Note: every value here is a machine-learned estimate of the named method's result; none was calculated or measured. Some random noise has been added.

Within estimated r2SCAN, the separation energy per unit area (after relaxation, impurity kept on the side that minimizes the energy) for the interface between Cu(111) and WO3(010) (monoclinic tungsten trioxide type) containing a sheet density of 2.7e14 B atoms per cm² (remark: not checked against measurements) comes to 0.49 J/m^2.
The relaxed work of separation (cost per unit area of detaching the film, with the impurity on the more favourable face) for Al(111) deposited over 1.4e15 B atoms per square centimetre on TaB(111) (CrB type) (remark: not checked against measurements), according to estimated r2SCAN, is 2.4 J/m^2.
Estimated r2SCAN puts the separation energy per unit area (after relaxation, impurity kept on the side that minimizes the energy) for MgAl2O4(001) (spinel type) covered first with 1.1e15 atoms/cm² of Cr and then with Ag(111) (remark: not checked against measurements) at about 0.9 J/m^2.
Within the estimated r2SCAN+rVV10 approximation, the relaxed adhesion energy (work per area to split the interface, minimized over which surface keeps the impurity) for the Sn(100)/HfGeO4(001) (scheelite type) interface with 0.40 ML of F (remark: this method failed a lab check: a work of adhesion's change between two substrates) takes the value 1.0 J/m^2.
The estimated r2SCAN+rVV10 number for the relaxed adhesion energy (work per area to split the interface, minimized over which surface keeps the impurity) of a film of Bi(0001) on LaB6(111) (calcium hexaboride type) with N at 0.57 monolayer coverage at the interface (remark: this method has passed no lab check, and failed one on pairs that react) is about 0.5 J/m^2.
Property: relaxed work of adhesion; system: the Au(111)/MoN-terminated MoN(11-20) (δ-MoN type) interface with 7.2 atoms/nm² of Mg (remark: not checked against measurements); estimated r2SCAN value: about 2.2 J/m^2.
Estimated r2SCAN | In(101) on Ta-terminated Ta2N(0001) (ε-Fe2N type) with 9.1e14 atoms/cm² of B where the two meet (remark: not checked against measurements) | work of separation after relaxation | 1.83 J/m^2
This section concerns Si3N4(10-10) (β-silicon nitride structure) covered first with 3.4 atoms/nm² of F and then with Ru(0001) (remark: this method failed its lab check), whose interfacial work of separation in estimated r2SCAN+rVV10 is 0.4 J/m^2.
